Machine-learning estimates, not calculations

P6$_{3}$/mmc V$_{2}$AlC(0001) deposited on I4/m XeIF$_{7}$(001) by estimated r²SCAN+rVV10 (remark: this method failed a lab check: work of separation) → work of separation 3.92 J/m²
Fm-3m NiSi$_{2}$(111) deposited on C2/c BiVO$_{4}$(110) by estimated r²SCAN+rVV10 (remark: this method failed a lab check: work of separation) → work of separation 1.41 J/m²
Pm-3m HoHg(110) deposited on C222$_{1}$ Y$_{3}$TaO$_{7}$(100) by estimated r²SCAN+rVV10 (remark: this method failed a lab check: work of separation) → work of separation 1.92 J/m²
interface between K(110) and PtCoO$_{2}$(11−20) (delafossite type) by estimated r²SCAN+rVV10 (remark: this method has passed no lab check, and failed one on pairs that react) → work of separation 1.28 J/m²
Fm-3m Pd(110) deposited on Pnma LaInO$_{3}$(001) by estimated r²SCAN+rVV10 (remark: this method failed a lab check: work of separation) → work of separation 1.71 J/m²
F-43m TiNiSn(110) deposited on R-3m NaHoS$_{2}$(10-14) by estimated r²SCAN+rVV10 → work of separation 1.14 J/m²